# Output of a DFT surrogate

ML-DFT-r2SCAN gives MgSc2O4 in Pnma a bulk modulus of 151 GPa.
ML-r2SCAN+rVV10 predicts that bilayer NbO2Br (remark: this method failed a lab check) has a separation energy per unit area of 0.251 J/m2.